Estimates, from a fitted model

ML-estimated linear expansion coefficient [×10⁻⁶ K⁻¹]:
Rb$_2$Si$_4$S$_9$ = 20.7
CdIn$_4$Sb$_4$Se = 5.7
Na0.99Fe0.15Ni0.85O2 = 13.0
Ca$_2$As$_2$O$_7$ = 7.1
Ca$_{0.96}$Fe$_{0.04}$ (P6$_3$/mmc) = 23.5
Ba4FeLa3O10 = 11.4
In$_4$Pd = 18.7
Sc$_3$Si = 11.0
BaFe2CO6 = 11.3
MgCu4Pt2 = 13.5
K0.58Cs1.42PdC2 (P-3m1) = 21.8
Ti$_2$AlC$_{0.55}$N$_{0.45}$ = 8.1
V$_5$GeP$_2$ = 10.3
Mn$_{0.96}$Zn$_{0.04}$O = 12.2
Be0.22Zn0.78O = 5.9
Cd0.8Sn0.2F2 = 20.3